formula, method, remark, mass density (ρ) [g cm⁻³]
amorphous Hf₄₂Pt₃₂Na₂₆, ML-r2SCAN, a learned potential made the glass, 11.42
amorphous Zr₀.₇₈Al₀.₁₂Hf₀.₁O₁.₆₁₁N₀.₂₂, ML-r2SCAN+rVV10, a learned potential made the glass, 5.76
amorphous Al₃₉As₁₀Se₅₁, ML-r2SCAN+rVV10, a learned potential made the glass, 3.85
amorphous 45.8SrO·33.7ZrO₂·15.7La₂O₃·4.8Bi₂O₃, ML-r2SCAN+rVV10, a learned potential made the glass, 5.56
amorphous Ta73Zr23Bi4 oxide, ML-r2SCAN+rVV10, a learned potential made the glass, 7.27
amorphous Ag12W10Sb7Se71, ML-r2SCAN+rVV10, a learned potential made the glass, 5.60
amorphous Si30Ge34Sb5Se31, ML-r2SCAN+rVV10, a learned potential made the glass, 4.22
amorphous As76Si24 oxide, ML-r2SCAN+rVV10, a learned potential made the glass, 3.65
amorphous 80HfO₂·14.7SiO₂·5.3La₂O₃, ML-r2SCAN+rVV10, a learned potential made the glass, 8.14
amorphous Hf57Zr26Al17 oxynitride with 8% N, ML-r2SCAN+rVV10, a learned potential made the glass, 7.68
amorphous 67SnO₂·23.1GeO₂·6Nb₂O₅·3.8B₂O₃, ML-r2SCAN+rVV10, a learned potential made the glass, 5.64
amorphous Fe₃₀Co₁₀P₁₇N₄₃, ML-r2SCAN, a learned potential made the glass, 5.36